Surrogate-model predictions

Formula; Functional; Remark; Work of separation [J/m²]
Nb₃B₄ (101) on top of In (110); ML-r²SCAN+rVV10; -; 2.59
P-6m2 ZrTe(10-10) on P21/c Ca3WO6(010); ML-r²SCAN+rVV10; this method failed a lab check: work of separation; 0.34
MnPt (110) on top of Ag₂BaSnSe₄ (010); ML-r²SCAN+rVV10; this method failed a lab check: work of separation; 1.6
Li (100) on top of TaSb₂ (101̄); ML-r²SCAN+rVV10; -; 1.8
tetragonal YSi₂ (001) on top of Sr₃P₂O₈ (0001); ML-r²SCAN+rVV10; this method failed a lab check: work of separation; 0.43
Pt (110) on top of CuInSe₂ (110); ML-r²SCAN+rVV10; this method failed a lab check: work of separation; 2.39
PtSn (101̄0) on top of Pm (0001); ML-r²SCAN+rVV10; -; 2.75
Cr (110) on top of cubic C (110); ML-r²SCAN+rVV10; this method failed a lab check: work of separation; 5.96
Mg (0001) on top of orthorhombic BaTiO₃ (100); ML-r²SCAN+rVV10; this method failed a lab check: work of separation; 1.32
Pnma IrSi(011) on Im-3m Na(110); ML-r²SCAN+rVV10; -; 1.61
FeF₂ (110) on top of CaO (100); ML-r²SCAN+rVV10; -; 1.13
Cu₆Sn₅ (001) on top of Pt (111); ML-r²SCAN+rVV10; -; 3.17